ML-r²SCAN+U gives RaAl₃Ni₂O₈ in Amm2, No. 38 a distance to the next conduction band of its spin of 1.70 eV. ML-r²SCAN+rVV10 gives melt-quenched amorphous germanium-antimony-selenium-sulfur (22 at.% Ge, 7 at.% Sb, 19 at.% Se and 52 at.% S) (remark: a learned potential made the glass) a mean coordination of 2.5.